{"formula": "NaBr (100) grown on SmSF (001)", "xc": "ML-r²SCAN+rVV10 with HSE06 band edges", "remark": "4f levels left out", "E_v(NaBr) - E_v(SmSF) [eV]": -0.94}
{"formula": "A15 W", "case": "single barium impurity atom", "xc": "ML-r2SCAN", "solution energy relative to the elemental solute [eV]": 7.35}